Properties predicted by machine learning

Crystal	Functional	Remark	Interfacial work of separation [J/m2]
Sc(0001)/thortveitite-type Y₂Si₂O₇(110) interface	ML-r2SCAN+rVV10	this method failed a lab check	1.65